{"formula": "C15 YNi2(100) on trigonal thulium oxysulfide (0001)", "xc": "ML-r²SCAN+rVV10 with HSE06 band edges", "remark": "this method failed a lab check; 4f levels left out", "ΦBn [eV]": 1.1}
{"formula": "vanadium zinc mercury sulfide (V2Zn3Hg9S14)", "sg": "P2_1/c, no. 14", "case": "(010) slab, from the bulk band edges", "xc": "ML-hybrid DFT (HSE06)", "VBM depth below vacuum [eV]": 5.9}
{"formula": "Zn0.1875Cd0.8125Se/GaAs0.625Sb0.375 on InP(001)", "xc": "ML-HSE06+SOC", "remark": "this method failed a lab check", "valence band offset (Zn0.1875Cd0.8125Se relative to GaAs0.625Sb0.375) [eV]": -1.1}
{"formula": "amorphous Sr51Se49 oxynitride with 40% N", "xc": "an ML model of a learned potential", "mass density [g/cm3]": 4.1}
{"formula": "CuPdTeO6", "sg": "P312, no. 149", "xc": "ML-hybrid DFT (HSE06)", "electronic dielectric constant": 5.8}
{"formula": "Sr7Nb2Bi7At7PbO20", "sg": "P2_1/m, no. 11", "xc": "ML-r²SCAN+rVV10", "hole effective mass mp* [m_0]": 0.8}
{"formula": "Sc3Au2Zn7", "sg": "R-3m", "case": "neutral Sc vacancy, Sc-rich", "xc": "ML-DFT (r2SCAN)", "formation energy [eV]": 2.3}
{"formula": "amorphous Si81Y15Ti4 oxynitride with 38% N", "xc": "ML-DFT (r2SCAN)", "remark": "a learned potential made the glass", "estimated energy gap including band tails [eV]": 2.5}
{"formula": "indium hafnium oxide (In2HfO5)", "sg": "P1, no. 1", "xc": "ML-DFT (r2SCAN)", "mean linear CTE at 300 K [10⁻⁶/K]": 6}
{"formula": "Ra2GeTe2Se2", "sg": "P2_1/m, no. 11", "xc": "ML-r²SCAN+rVV10", "modulus of rigidity [GPa]": 14}
{"formula": "Pb in Ru at 850 K", "xc": "ML-DFT (r2SCAN)", "grain boundary segregation free energy [eV]": -1.0}
{"formula": "magnesium mercury selenide (Mg4HgSe5)", "sg": "I-4, no. 82", "case": "(210) slab", "xc": "ML-r²SCAN+rVV10", "surface formation energy [J/m²]": 0.6}
{"formula": "RuAl(110) on TiAl-ended Ti3AlN(001) (antiperovskite structure)", "xc": "ML-r²SCAN+rVV10", "remark": "this method failed a lab check", "ideal work of separation [J/m²]": 4.0}
{"formula": "rhombohedral In5Cl9(10-11)/hexagonal aluminum nitride (10-10) junction", "xc": "ML-r²SCAN+rVV10 with HSE06 band edges", "valence band offset (In5Cl9 relative to AlN) [eV]": -0.1}
{"formula": "TmAu3", "sg": "Pmmn", "case": "(101) surface", "xc": "ML-DFT (r2SCAN)", "vacuum work function [eV]": 4.7}
{"formula": "a-ZrO2 with a crystalline Lu3Zn metal gate", "xc": "ML-DFT (r2SCAN)", "remark": "a learned potential made the glass; this method failed a lab check", "effective gate work function φm,eff [eV]": 3.5}